Surrogate-model predictions

formula	space group	case	theory	result
HfZrO4	Pc	Re on Hf's site next to a vacancy of O, an ordered alloy	ML-HSE06	pair binding energy (positive if bound) for neutral defects 0.82 eV
beta-Ga₂O₃	-	defect pair of a niobium-for-gallium substitution and a sulfur-for-oxygen substitution (NbGa–SO)	ML-HSE06	pair binding energy (positive if bound) for neutral defects -0.06 eV
bixbyite In2O3	Ia-3	B on In's site next to Zn on In's site	ML-predicted HSE06	pair binding energy (positive if bound) for (B_In-Zn_In)²⁺ from B_In¹⁺ + Zn_In¹⁺ 0.4 eV
ZrSiO4	I41/amd	N on O's site next to N on O's site	surrogate HSE06	pair binding energy (positive if bound) for p-type limit, E_F = E_v -3.31 eV
alpha-BeO	-	defect pair of hydrogen in an interstitial position and nickel in an interstitial position (Hᵢ–Niᵢ)	estimated HSE06	pair binding energy (positive if bound) for (Hᵢ-Niᵢ)¹⁻ from Hᵢ¹⁻ + Niᵢ⁰ 0.6 eV
cubic BN	-	defect pair of a barium-for-boron substitution and a titanium-for-boron substitution (BaB–TiB)	ML-HSE06	pair binding energy (positive if bound) for (Ba_B-Ti_B)¹⁻ from Ba_B¹⁻ + Ti_B⁰ 0.68 eV
quartz (SiO₂)	P3₂21	defect pair of a magnesium-for-silicon substitution and a vacant silicon site (MgSi–VSi)	ML-HSE06	pair binding energy (positive if bound) for (Mg_Si-Va_Si)⁴⁻ from Mg_Si²⁻ + Va_Si²⁻ -1.12 eV
wurtzite GaN	-	defect pair of a silver-for-gallium substitution and manganese in an interstitial position (Ag_Ga–Mnᵢ)	ML-predicted HSE06	pair binding energy (positive if bound) for (Ag_Ga-Mnᵢ)⁰ from Ag_Ga²⁻ + Mnᵢ²⁺ 2.87 eV
hexagonal La₂O₃	P3̄m1	defect pair of a tungsten-for-lanthanum substitution and an yttrium-for-lanthanum substitution (WLa–YLa)	ML-HSE06	pair binding energy (positive if bound) for (W_La-Y_La)³⁺ from W_La³⁺ + Y_La⁰ 0.31 eV
diamond cubic Si	Fd3̄m	defect pair of platinum on a lattice site and chromium in an interstitial position (Pt_Si–Crᵢ)	ML-predicted HSE06	pair binding energy (positive if bound) for n-type limit, E_F = E_c 1.32 eV
bixbyite Y₂O₃	-	defect pair of a silicon-for-oxygen substitution and lithium in an interstitial position (Si_O–Liᵢ)	surrogate HSE06	pair binding energy (positive if bound) for (Si_O-Liᵢ)¹⁻ from Si_O²⁻ + Liᵢ¹⁺ 1.11 eV
diamond-cubic Ge	Fd3̄m	defect pair of calcium on a lattice site and chlorine on a lattice site (CaGe–ClGe)	ML-predicted HSE06	pair binding energy (positive if bound) for (Ca_Ge-Cl_Ge)⁰ from Ca_Ge²⁻ + Cl_Ge²⁺ 2.42 eV
monoclinic HfO2	P21/c	Ti on Hf's site next to W on Hf's site	ML-estimated HSE06	pair binding energy (positive if bound) for E_F = E_v + E_g/2 0.16 eV
CuAu-type GaInAs₂	-	defect pair of a silver-for-gallium substitution and a beryllium-for-gallium substitution (AgGa–BeGa), an ordered alloy	ML-estimated HSE06	pair binding energy (positive if bound) for (Ag_Ga-Be_Ga)²⁻ from Ag_Ga¹⁻ + Be_Ga¹⁻ -0.13 eV
zinc-blende GaSb	-	defect pair of a molybdenum-for-gallium substitution and a tantalum-for-gallium substitution (MoGa–TaGa)	estimated HSE06	pair binding energy (positive if bound) for (Mo_Ga-Ta_Ga)⁰ from Mo_Ga⁰ + Ta_Ga⁰ 0.1 eV
4H-SiC	-	defect pair of a chlorine-for-silicon substitution and a phosphorus-for-carbon substitution (ClSi–PC)	ML-predicted HSE06	pair binding energy (positive if bound) for neutral defects 2.22 eV